A fitted model's guesses (not simulated directly)

Li1 S3 Ta1 (Cmcm, #63) by ML-HSE06 with spin-orbit coupling → predicted band gap 0.27 eV
K₃VMo₃O₁₃·2H₂O (C2/m, #12) by ML-HSE06 → predicted band gap 4.46 eV
Ba2 O4 Sn1 (Cmce, #64) by ML-DD-r2SCANH with spin-orbit coupling → predicted band gap 5.72 eV
Sr12Ge2HI2N9 (R-3m) by ML-HSE06 → predicted band gap 1.51 eV
H8 O10 Sb2 Se16 (I4₁22, #98) by ML-HSE06 → predicted band gap 1.04 eV
Hf3 S8 Si1 (C2/m, #12) by ML-GW (G₀W₀@r2SCAN) → predicted band gap 2.24 eV
Br3 Np1 (Cmcm, #63) by ML-HSE06 → predicted band gap 3.17 eV
ZnGa2S4 (I-4) by ML-GW (G₀W₀@r2SCAN) → predicted band gap 4.04 eV
Ba6 O1 S5 (C2/m, #12) by ML-HSE06 → predicted band gap 3.15 eV
PbLa6O4(PO4)4 (P-1) by ML-HSE06 → predicted band gap 5.66 eV
Ca23 Hf4 O32 Ta1 (P2₁/c, #14) by ML-HSE06 → predicted band gap 1.12 eV
CoIrS3 (I41/amd) by ML-HSE06 → predicted band gap 0.34 eV
F2 Mg3 O12 Ta4 (C2/c, #15) by ML-DD-r2SCANH with spin-orbit coupling → predicted band gap 6.72 eV
K2CaHgAs2 (P4/nmm) by ML-G0W0 with spin-orbit coupling → predicted band gap 1.09 eV
F1 O10 Rb2 Sc1 Si4 (P2₁/m, #11) by ML-HSE06 → predicted band gap 6.81 eV
C₄₀H₃₂N₂O₂ (C2, #5) by ML-HSE06 → predicted band gap 3.01 eV